Estimates, from a fitted model

Columns: ML-estimated energy gap [eV]; ML-estimated hardness [HV]; ML-estimated melting point [K]; ML-estimated shear modulus [GPa]; ML-estimated average atomic volume [Å³]
Dy0.34Lu0.66VO4 | 3.63 723 1999 53 13.1
Li2.7As0.8Se0.2 | 2.16 331 1331 33 15.7
Rb1.5Cs0.5InGaS4 | 3.31 149 1184 12 29
AlSb0.14As0.86 (space group #216) | 1.85 564 1728 41 23
SrFeSeF | 1.71 304 1487 32 18.6
V0.4Cr1.6O3 | 2.05 1955 2256 100 9.8
Cu3AsS3Se | 1.11 275 908 30 19.1
Na2.5Y0.85Nb0.15Cl6 | 4.37 91 804 9 26